Approximate values from a learned model for known or invented materials (not first-principles results):

[ML-rev-vdW-DF2] RbSi3Te2 (P4/nmm, No. 129): net moment = 0.00 μB/atom